Estimated by a model fitted to DFT

Compound & Symmetry & System & Theory & Migration barrier [eV] \\
\hline
Al$_{2}$O$_{3}$ & R$\bar{3}$c & $\mathrm{Mo_{i}}$ migration, corundum, +6 charge state & ML-r2SCAN & 4.9 \\